At the ML-r2SCAN level, Bi₂Ti₁₉Zr₂B₆P₃ (Imm2, #44) shows an estimated band gap of 0.00 eV.